Machine-learning estimates, not calculations

Crystal, Method, Remark, Ideal work of separation [J m-2]
cubic YbPd(110)/monoclinic SrGa4O7(001), estimated r²SCAN+rVV10, this method failed a lab check: work of separation, 2.26
Cr(110)/molybdenum disilicide-type MoSi2(110) stack, estimated r²SCAN+rVV10, "this method has passed no lab check, and failed one on pairs that react", 4.49
Fm-3m Co2MnGa(110) on P4/mmm Sr2Nb5O9(001), estimated r²SCAN+rVV10, -, 1.81
cubic NdCd(100)/cubic Na(110), estimated r²SCAN+rVV10, -, 0.85
tetragonal Co2B(110)/hexagonal Re(10-10), estimated r²SCAN+rVV10, -, 5.02
orthorhombic Cr3C(010)/hexagonal LiO(0001), estimated r²SCAN+rVV10, this method failed a lab check: work of separation, 4.45
cubic NdCd(100)/cubic ScRh3(100), estimated r²SCAN+rVV10, -, 4.64
orthorhombic V6Si5(110)/trigonal CaMg2Sb2(10-11), estimated r²SCAN+rVV10, this method failed a lab check: work of separation, 1.41
tetragonal MoO2(100)/cubic AgI(110), estimated r²SCAN+rVV10, this method failed a lab check: work of separation, 0.21
Pd(111)/GeO2(100) (rutile type) stack, estimated r²SCAN+rVV10, this method failed a lab check: a work of adhesion's change between two substrates, 0.73
Fd-3m TiW(110) [bcc (110)] on Fm-3m Au(100), estimated r²SCAN+rVV10, -, 4.13
Fd-3m SrPd2(111) on P63/mmc Ru(10-11), estimated r²SCAN+rVV10, -, 2.85
Pm-3m YbIn(111) on P63/mmc V2AlC(0001), estimated r²SCAN+rVV10, -, 3.05
Pnma Ni2Si(101) on P63/mmc AuSn(0001), estimated r²SCAN+rVV10, -, 2.54
hexagonal LaCu2(0001)/hexagonal Ti(0001), estimated r²SCAN+rVV10, -, 3.6
Cmcm LaRh(010) on P-6m2 NbN(10-12), estimated r²SCAN+rVV10, -, 3.59
tetragonal CuAl2(101)/rhombohedral PdCoO2(01-15), estimated r²SCAN+rVV10, -, 3.46
rhombohedral CdCN2(01-12)/tetragonal ThOS(001), estimated r²SCAN+rVV10, -, 0.47
Fm-3m NdSb(100) on P42/mnm RuO2(101), estimated r²SCAN+rVV10, -, 2.09
Na(110) on HfO2(100) (polar orthorhombic hafnia structure), estimated r²SCAN+rVV10, this method failed a lab check: a work of adhesion's change between two substrates, 0.9
F-43m YPtSb(110) on R-3m KLaTe2(10-14), estimated r²SCAN+rVV10, -, 0.77
orthorhombic CaTi2O4(021)/cubic AuZn(110), estimated r²SCAN+rVV10, -, 2.53
P41212 SiO2(001) on P2/c ScNbO4(110), estimated r²SCAN+rVV10, -, 2.28
tetragonal Nb4O5(100)/orthorhombic CrSBr(001), estimated r²SCAN+rVV10, this method failed a lab check: work of separation, 0.57
tetragonal Ni3P(110)/cubic Pt(100), estimated r²SCAN+rVV10, -, 3.5
cubic TiRe(100)/hexagonal CdS(10-10), estimated r²SCAN+rVV10, this method failed a lab check: work of separation, 2.16
hexagonal Y5Si3(10-10)/cubic Ni3Ge(110), estimated r²SCAN+rVV10, -, 4.25
I4/m Ta4N5(100) on P-31m InSiTe3(0001), estimated r²SCAN+rVV10, this method failed a lab check: work of separation, 1.33
tetragonal MnIr(101)/cubic Mo(100), estimated r²SCAN+rVV10, -, 4.46
R-3m Bi(01-12) on C2/c LuNbO4(010), estimated r²SCAN+rVV10, this method failed a lab check: work of separation, 0.28
tetragonal WO3(001)/cubic NaF(100), estimated r²SCAN+rVV10, -, 0.17
cubic LaMg2(110)/rhombohedral HgIn(11-20), estimated r²SCAN+rVV10, -, 1.99